Estimated by a model fitted to DFT

compound; symmetry; system; functional; pair binding energy (energy released on pairing) for E_F at midgap [eV]
wurtzite GaN; P63mc; Be_Ga–W_Ga complex; ML-DFT-HSE06; 1.14